Approximate values from a learned model for real and hypothetical materials:

With ML-r2SCAN meta-GGA, we obtain for La3ScCu2O8 [Fm-3] a mean sound speed of 3.5 km/s.